A machine-learned model estimated all of the following values to approximate the stated functional; they are not calculations or measurements. Some random noise has been added.

With ML-HSE06, the binding energy (positive if they attract) (between neutral defects) for a defect pair of Mn replacing Si and Co replacing Si in zinc blende SiGe (chemically ordered alloy) is 0.34 eV.
The ML-r²SCAN+rVV10 film-substrate work of separation (including relaxation, with the impurity remaining on the surface where it is more stable) for the interface between Ag(111) and LaOBr(001) containing hydrogen at a dose of 2.9e14 cm^-2 (remark: this method failed a lab check: a work of adhesion's change between two substrates) is 0.6 J m⁻².
ML-r²SCAN+rVV10 predicts the work of separation for Na(110) bonded to LaAlO3(10-10) with nitrogen at a dose of 1.0e15 cm^-2 in between (remark: this method failed a lab check: a work of adhesion's change between two substrates) to be 0.42 J m⁻².
Checked the ML-r2SCAN interfacial segregation energy (energy at the preferred interface site, taking the semiconductor interior as zero) for an interstitial sodium atom sitting between the Tl (hcp) film and the Si(100) surface (remark: an idealized interface) and got -1.8 eV.
ML-HSE06 | the tantalum–arsenic complex (Ta_i–As_Ge) in zinc-blende SiGe (F-43m, #216, an ordered alloy) | pairing energy (positive means attraction) for neutral pair from neutral constituents | 0.2 eV
Property: binding energy of the complex (neutral pair from neutral constituents, isolated defects minus complex); system: Cd on Ge's site next to interstitial Cr in zinc-blende SiGe (F-43m, an ordered alloy); ML-HSE06 value: 1.6 eV.
For Br on Te's site next to interstitial O in zinc-blende CdTe (F-43m), we find the ML-HSE06 association energy for neutral pair from neutral constituents (energy released on pairing) to be about 1.3 eV.
Note on the Y-Co pair (YSi–CoSi) in zinc-blende SiGe (chemically ordered alloy): binding energy (positive if they attract) (between neutral defects) with ML-HSE06 is 0.66 eV.
For a system consisting of silver at an interstitial site at the amorphous Y2O3/Si(100) interface (remark: an idealized interface; a learned potential made the glass), the ML-r2SCAN interface segregation energy is about -1.3 eV.
Q: What is the ML-HSE06 E_b (neutral pair from neutral constituents, > 0 is attractive) for a vacancy of S next to Ni on Zn's site in zinc-blende ZnS (F-43m)? A: 1.5 eV.
Q: What is the ML-HSE06 pair binding energy (neutral pair from neutral constituents, > 0 is attractive) for a Sr$_\text{Ge}$-Hf$_\text{i}$ pair in diamond-cubic germanium (Fd$\bar{3}$m)? A: 2.6 eV.
Modelling Ag in an interstitial position adjacent to O in an interstitial position in zinc blende SiGe (chemically ordered alloy) with ML-HSE06, one finds that the pairing energy (energy released on pairing) for neutral defects is 0.5 eV.
